Estimates, from a fitted model

compound | ML-estimated lattice constant a [Å]
rhombohedral Pr4Sn3S12 (R3c), 8.70
hexagonal CuPrSb (P6_3/mmc), 4.407
cubic Cs2LiFeSi6Lu6 (Fm-3m), 8.93
cubic LiAg2Sb (Fm-3m), 6.66
Rb1.66Ti2.08Fe5.92O16 (I4/m), 8.05
filled skutterudite SrRu4P12, 8.00
hexagonal Nd3NiInS7 (P6_3), 9.90
cubic VCuF6 (Fm-3m), 6.073
Bi4BrN3O4 (P4/nmm), 4.542
hexagonal Be7Cl2F12 (P-6), 7.96
tetragonal Mg10Ru2Au (P4_2/nnm), 9.67
hexagonal MoS0.32Se1.68 (P6_3/mmc), 3.247
Fe29Si4Cr3B10 (P4/nmm), 7.34
cubic Ba3N2 (Ia-3), 8.64
Nd2.4Er0.6NiGaSe7 (P63), 10.13
hexagonal Ti0.7Zr4.3Al3 (P6_3/mcm), 7.93
hexagonal Dy10.55Cd2.45Ni (P6_3/mmc), 8.41
cubic K3SeH (Pm-3m), 5.137
tetragonal Cr4O5 (P4_2/nmc), 5.551
tetragonal Ni2HgGeS4 (I-42m), 6.40
hexagonal CaNi3B2 (P6/mmm), 5.052
cubic CsCa0.98Zn0.02Cl3 (Pm-3m), 5.456
Nd0.99Y0.01 (P63/mmc), 3.709
hexagonal V2SnNi (P6_3/mmc), 4.991